# A fitted model's guesses for real and hypothetical materials (not simulated directly)

ML-HSE06 run on BeBr2 (R3m) finished: estimated electronic band gap = 5.8 eV
ML-r2SCAN run on Nb (Im-3m), dilute Pd solute finished: ΔH_sol (elemental solute reference) = -0.9 eV